Estimates, from a fitted model

For each compound: ML-estimated bandgap [eV]; ML-estimated bulk modulus [gigapascals]
Tm(AgTe)₃ = 0.56 44.7
Cs2ReH6 = 3.43 12.9
PrCd₃As₃ = 0.42 56
Ga₀.₉₄Al₀.₀₆N = 3.45 201
Mn₃NiH₆O₁₀ = 1.88 81
HoFe₀.₆₄Cr₀.₃₆O₃ = 1.89 184
Nd₀.₁Sm₀.₉VO₄ (space group I4₁/amd, #141) = 3.63 121
RbCuFe₂F₇ = 2.57 62
ScZr(FeO3)2 = 1.86 169
Bi₂.₈B₀.₂RuO₇ = 1.29 73
Sr₂Au₀.₄B₀.₆N₂F = 2.51 67
Mg₂Al₂Se₂S₃ = 3.58 46.2
Mn₀.₁₄Co₀.₈₆PS₃ (space group C2/m, #12) = 1.76 32.5
AgBeBr₃ = 4.27 15.9
Yb0.92Lu0.08SBr = 2.59 29.6
Mo₃PdSe₈ = 0.77 48.3
Zr₀.₉Y₀.₁O₁.₉₁ = 5.13 184
Sr₀.₉₅Ti₀.₉₁Cu₀.₀₉O₃ = 2.87 166
Dy₀.₁₇VBi₀.₈₃O₄ (space group I4₁/amd, #141) = 2.71 88
Mg₃PSO₃ = 5.30 83
Ba₀.₇Sr₁.₃HfO₄ = 5.30 125
Cs₆Ru₂Pt₃Br₂₄ = 1.17 12.2
Bi₂Te₁.₄Se₁.₆ = 0.24 40.9
In₀.₃₂Ga₀.₆₈Sb₀.₇As₀.₃ = 0.51 59
Na₂GeTe₃ = 1.05 18.8
Ge₀.₉₃Sn₀.₀₇ = 0.54 71
NaTlF₂ = 4.58 33.2
Hg₃S₂IBr = 2.33 23.5
Ga₄(GeS₄)₃ = 3.04 29.8
Sr3Al3As5 = 1.50 51
Zn₀.₉₂Al₀.₀₈N (space group P6₃mc, #186) = 2.18 149
Mo₀.₁₁W₀.₈₉Se₂ = 1.60 49.5